compound & space group & system & functional & γ_surf [J m⁻²] \\
\hline
Sc6Nb3C8 & P1 & (100) surface & ML-r²SCAN & 1.52 \\
ScMoGa & Pnma & (210) surface plane & ML-r²SCAN & 1.76 \\
LiTlBaO₃ & Cc & (010) surface plane & ML-r²SCAN & 0.71 \\
KTl₂TaSe₄ & I4̄2m & (102) surface plane & ML-r2SCAN+rVV10 & 0.28 \\